ML-r2SCAN+rVV10 gives orthorhombic Zn2NBr (Pna21, no. 33) a B_0 of 64 GPa.